cubic NbC (niobium carbide) (Fm-3m, cubic) was studied in ML-DFT (r2SCAN), where its unscreened Drude plasma frequency ħω_p equals 7.79 eV. Within ML-DFT (r2SCAN), LaCuZr (P-62m) is found to have a cv at 298 K of 0.249 J/g·K.